Estimates for ideal, clean interfaces

P21/m Nb2Se3(10-1) on Pnma IrSi(101) was studied in ML-predicted r2SCAN+rVV10, where its ideal work of separation (W_sep) equals 0.82 J m⁻².